# Surrogate-model predictions for materials that may not exist (not calculations)

ML-r²SCAN run on AlAu2Cu in I4/mmm finished: unscreened Drude plasma energy = 8.26 eV
ML-r²SCAN run on La2Ag6Zn3 in P-62m finished: width of the hyperbolic frequency range = 0.000 eV
ML-r²SCAN run on Ir2BeS2F6 in P-3m1 finished: gap to the next-higher conduction band = 0.24 eV
ML-r²SCAN with HSE06 band edges run on Al4C2SeSb in I-4, F_Sb, in the growth that favours it most (remark: further charges may be stable) finished: formation energy at the VBM for charge state -1 = 3.36 eV
ML-r²SCAN run on PtZr4C2P in P-6m2 finished: mass per unit volume = 8.00 g/cc
ML-r²SCAN run on Mg2Al2Si2Se in C2/m finished: modulus of elasticity = 77 GPa
ML-r²SCAN+rVV10 run on ThSe2Ga in P21/m finished: net magnetization = 0.000 μB/atom
ML-r²SCAN run on BiTaTi6 in Amm2 finished: ρ_0λ product = 29.6 ×10⁻¹⁶ Ω m²